Crystal & Functional & Remark & Result \\
\hline
a-Se₆₅Sn₂₃Te₁₂ & ML-r²SCAN+rVV10 & a learned potential made the glass & formation energy -0.15 eV/atom \\
Pnma HfSi(210) on P6/mmm YCu5(10-10) & ML-r²SCAN+rVV10 & this method failed a lab check & work of separation per unit area 2.79 J m-2 \\